Estimated by a model fitted to DFT

B1 MgO, Na–B complex (Naᵢ–B_Mg)
functional: estimated HSE06
remark: shallow levels aren't counted
transition level above valence band (+2/+1): 5.22 eV

4H-SiC in P6₃mc, #186, diffusion of the S_C-V_C complex, q = 0
functional: surrogate HSE06
migration barrier: 3.66 eV

InGaZnO₄ in P2/m, #10, Sc–Br complex (Sc_In–Br_O), ordered alloy phase
functional: surrogate HSE06
binding energy (positive if they attract) (Br_O(+3) + Sc_In(0) → Br_O–Sc_In(+3)): 0.24 eV

diamond-cubic C in Fd-3m, #227, diffusion of the Cl_C-V_C complex, q = +1
functional: ML-predicted r²SCAN
migration barrier: 7.12 eV

HfO2 in Pca21, Al on Hf's site next to Na on Hf's site
functional: ML-HSE06
remark: shallow levels aren't counted
transition level above valence band (-1/-2): 1.34 eV

α-Al₂O₃ in R-3c, #167, Y–Sn complex (Y_Al–Sn_Al)
functional: ML-HSE06
binding energy (positive if they attract) (Sn_Al(-1) + Y_Al(0) + e⁻ → Sn_Al–Y_Al(-2)): 0.37 eV

zinc blende ZnS, F–vacancy complex (Fᵢ–V_S)
functional: surrogate HSE06
binding energy (positive if they attract) (v_S(0) + F_i(-1) → v_S–F_i(-1)): 1.02 eV

rhombohedral LaAlO₃ in R-3c, #167, interstitial Cl (Clᵢ) diffusion, q = +3
functional: ML-predicted r²SCAN
migration barrier: 2.04 eV

rutile TiO₂, Be–Ga complex (Beᵢ–Ga_Ti)
functional: ML-estimated HSE06
remark: shallow levels aren't counted
transition level above valence band (+2/+1): 0.24 eV

alpha-quartz SiO2 in P3221, Hf on Si's site next to Nb on Si's site
functional: estimated HSE06
remark: shallow levels aren't counted
transition level below conduction band (0/-1): 2.08 eV

GaSb in F-43m, Re migration by the vacancy mechanism, zinc-blende, on Ga's site, paired with a vacancy of Ga, charge +2
functional: estimated r²SCAN
migration barrier: 1.9 eV

wurtzite GaN in P63mc, Ge on Ga's site next to interstitial Cu
functional: surrogate HSE06
remark: shallow levels aren't counted
transition level above valence band (+2/0): 2.55 eV